Surrogate-model predictions

sapphire (Al2O3), Fe-on-Al substitution adjacent to Fe on the Al sublattice by surrogate HSE06 → binding energy associated with Fe_Al(-1) + Fe_Al(0) → Fe_Al–Fe_Al(-1) 0.39 eV
diamond cubic Si, nearest-neighbour configuration of an extra Co atom between lattice sites and interstitial Na by ML-estimated HSE06 → binding energy associated with Co_i(+1) + Na_i(+1) → Co_i–Na_i(+2) -0.28 eV